These calculated values have been blurred a little, so none is exact

crystal & symmetry & case & theory & result \\
\hline
Si & Fd-3m & H interstitial carrying total charge +1, diamond-cubic & approximate r2SCAN & migration barrier (in all three dimensions) 0.47 eV \\
alpha-quartz SiO2 & - & 1NN complex of Ge at a site normally held by Si with As occupying one Si site & approximate HSE06 & binding energy (positive if they attract) (As_Si(-1) + Ge_Si(0) → As_Si–Ge_Si(-1)) 0.53 eV \\